Estimated by a model fitted to DFT

Q: What does ML-r²SCAN+rVV10 give for the NaTaO₃(010)/Nb(110) interface (remark: this method failed a lab check: a work of adhesion's change between two substrates)?
A: The interface separation energy is 1.1 J m-2.